| Crystal | Symmetry | Functional | Result |
|---|---|---|---|
| Mg<sub>2</sub>Pt<sub>2</sub>Sn | Immm | ML-r²SCAN | plasma energy ħω_p 6.24 eV |
| Si3Sn3Ru2Rh | Pnma | ML-r²SCAN | plasma energy ħω_p 2.99 eV |
| Au<sub>8</sub>Pd<sub>15</sub>Pt<sub>5</sub>Sc<sub>4</sub> | R-3 | ML-r²SCAN | plasma energy ħω_p 3.09 eV |
| Cl<sub>5</sub>Cs<sub>2</sub>Pd | Cmcm | ML-r2SCAN+rVV10 | plasma energy ħω_p 1.58 eV |
| Ge<sub>2</sub>PtSc<sub>2</sub> | P4/mbm | ML-r²SCAN | plasma energy ħω_p 2.74 eV |
| BiGe<sub>2</sub>Te<sub>4</sub> | Cmcm | ML-r²SCAN | plasma energy ħω_p 2.76 eV |
| CoSi<sub>3</sub>Y<sub>2</sub> | Cm | ML-r²SCAN | plasma energy ħω_p 2.64 eV |
| Er<sub>10</sub>N<sub>19</sub>Ru<sub>10</sub> | Cm | ML-r²SCAN | plasma energy ħω_p 1.62 eV |
| Cu<sub>3</sub>La<sub>2</sub>RuSn<sub>4</sub> | P-4m2 | ML-r²SCAN | plasma energy ħω_p 3.58 eV |
| Cr<sub>12</sub>Fe<sub>3</sub>Ga<sub>3</sub>ScTa<sub>15</sub> | P4/mmm | ML-r2SCAN, from the Fermi surface | average Drude plasma frequency 3.02 eV |
| Ba<sub>2</sub>Ni | C2/m | ML-r2SCAN+rVV10 | plasma energy ħω_p 1.90 eV |
| Gd<sub>2</sub>SiZn | P2<sub>1</sub>/m | ML-r²SCAN | plasma energy ħω_p 2.49 eV |
| CoGa<sub>3</sub> | I4/mmm | ML-r²SCAN | plasma energy ħω_p 2.93 eV |
| Sm12YMg3Ga3Pt3 | F-43m | ML-r²SCAN | plasma energy ħω_p 1.22 eV |
| Cu<sub>4</sub>Ga<sub>3</sub>SbZr<sub>2</sub> | P-4m2 | ML-r²SCAN | plasma energy ħω_p 3.63 eV |
| AlNi<sub>5</sub>Si | P4/mmm | ML-r²SCAN | plasma energy ħω_p 3.96 eV |
| Mn<sub>2</sub>Ti<sub>3</sub> | P4/mmm | ML-r²SCAN | plasma energy ħω_p 3.77 eV |
| Au<sub>3</sub>CuMgPb<sub>3</sub>Zn<sub>2</sub> | P4mm | ML-r²SCAN | plasma energy ħω_p 6.19 eV |
| Au<sub>3</sub>Cu<sub>4</sub>Pt | I4/mmm | ML-r²SCAN | plasma energy ħω_p 6.69 eV |
| Ba2MgAg2 | P4/mbm | ML-r²SCAN | plasma energy ħω_p 3.07 eV |
| Fe4Rh5Cu | P4/mmm | ML-r²SCAN | plasma energy ħω_p 4.83 eV |
| Ac<sub>2</sub>GaNiPtSi | Cmce | ML-r²SCAN | plasma energy ħω_p 2.91 eV |
| Cr<sub>3</sub>O<sub>4</sub>Tl<sub>12</sub> | Im-3 | ML-r2SCAN+rVV10 | plasma energy ħω_p 2.38 eV |
| Pd<sub>3</sub>Te<sub>8</sub> | C2/m | ML-r²SCAN | plasma energy ħω_p 4.36 eV |
| Ag<sub>7</sub>AuCa<sub>9</sub>ScZn | C2 | ML-r²SCAN | plasma energy ħω_p 3.81 eV |
| In<sub>12</sub>SbSn<sub>3</sub> | P-31m | ML-r²SCAN | plasma energy ħω_p 7.46 eV |
| CuRhSi<sub>2</sub>Y | I-4m2 | ML-r²SCAN | plasma energy ħω_p 4.78 eV |
| As<sub>5</sub>Bi<sub>11</sub>Sb<sub>4</sub>Zn<sub>2</sub> | Cm | ML-r²SCAN | Drude plasma frequency calculated with r2SCAN 1.82 eV |
| MoNi<sub>9</sub>Sn<sub>2</sub> | P4/mmm | ML-r²SCAN | plasma energy ħω_p 2.45 eV |
| Ni<sub>4</sub>RuTi<sub>5</sub> | P4/mmm | ML-r²SCAN | plasma energy ħω_p 4.00 eV |
| Ga<sub>3</sub>Pt<sub>2</sub>Y | C2/m | ML-r²SCAN | plasma energy ħω_p 4.12 eV |
| Ge<sub>2</sub>Sb<sub>3</sub>Te<sub>10</sub> | P6<sub>3</sub>/mmc | ML-r2SCAN+rVV10 | plasma energy ħω_p 1.82 eV |